Properties predicted by machine learning (not simulated directly).

an ML model of a learned potential predicts that Si0.58Al0.22La0.2O1.302N0.325 glass has a density of 3.52 g/cm³.

ML-r²SCAN+rVV10 gives Si0.51Ga0.49O1.212N0.362 glass (remark: a learned potential made the glass) a density of 3.66 g/cm³.